ML-r²SCAN and r²SCAN+rVV10 predicts that BaCaMgAsP [No. 36] has a high-frequency dielectric constant of 7.69.
ML-r2SCAN meta-GGA predicts that ZnIn₆As₄Se₄ [No. 216] has a high-frequency dielectric constant ε∞ (r2SCAN) of 9.8.
ML-HSE06 hybrid DFT gives radium strontium zirconium oxide (RaSrZr₂O₆) [No. 107] a high-frequency dielectric constant of 4.12.
ML-HSE06 hybrid DFT gives KNaLiP7 [P-1] a high-frequency dielectric constant of 5.35.
ML-r2SCAN meta-GGA predicts that lanthanum protactinium thallium oxide (La₃Pa₅Tl₂O₂₀) [No. 12] has a high-frequency dielectric constant of 5.33.
ML-HSE06 hybrid DFT predicts that C₇H₁₁KO₉S [No. 2] has a high-frequency dielectric constant of 2.55.
ML-r2SCAN meta-GGA gives Tb(SeO3)Cl [Pnma] a high-frequency dielectric constant of 3.13.
ML-r²SCANh gives BaGa₂O₄ (barium gallate) [No. 11] a high-frequency dielectric constant of 3.55.
ML-HSE06, on the structure from r²SCAN+D4 gives cadmium gold iodide (Cd₇AuI₁₅) [No. 194] a HSE06 electronic dielectric constant of 4.82.
ML-r²SCAN and HSE06 predicts that gadolinium lanthanum oxide (Gd₃LaO₇) [No. 63] has a high-frequency dielectric constant of 4.38.
ML-HSE06 hybrid DFT predicts that YZr₃O₃N₃ [No. 199] has a high-frequency dielectric constant of 5.90.
ML-r2SCAN meta-GGA gives C₂H₈MnN₁₀ [No. 148] a high-frequency dielectric constant ε∞ (r2SCAN) of 3.00.
ML-HSEsol gives MnIn2Te3Se [Cc] a high-frequency dielectric constant of 7.46.
ML-r2SCAN meta-GGA gives KCd2AcF8 [I-4m2] a high-frequency dielectric constant of 2.39.
ML-HSE06 hybrid DFT gives LaCr2O4 [Pm] a high-frequency dielectric constant of 5.24.
ML-HSE06 hybrid DFT gives Cd₂ZnTeSe₂ [No. 156] a high-frequency dielectric constant of 6.45.
ML-HSE06 hybrid DFT gives barium calcium manganese sulfide (BaCaMnS₃) [No. 63] a high-frequency dielectric constant of 4.75.
ML-r2SCAN meta-GGA gives Mg₂InSbN₄ [No. 31] a high-frequency dielectric constant of 5.43.
ML-r²SCAN+U and HSE06 predicts that VCrO4 [Cmcm] has a high-frequency dielectric constant of 4.62.
ML-r2SCAN meta-GGA gives magnesium zinc telluride (Mg₂ZnTe₃) [No. 9] a high-frequency dielectric constant ε∞ (r2SCAN) of 5.77.
ML-r2SCAN meta-GGA predicts that barium strontium tantalum oxide (Ba₃SrTa₂O₉) [No. 149] has a high-frequency dielectric constant ε∞ (r2SCAN) of 3.82.
ML-r2SCAN meta-GGA predicts that cadmium uranium oxide (Cd₂UO₅) [No. 15] has a high-frequency dielectric constant ε∞ (r2SCAN) of 4.49.
ML-r2SCAN meta-GGA gives Ag2ZnGeS4 [I-42m] a high-frequency dielectric constant ε∞ (r2SCAN) of 6.48.
ML-HSE06, on the structure from r²SCAN+U gives rubidium chromium vanadium oxide (RbCrV₂O₇) [No. 14] a high-frequency dielectric constant of 3.90.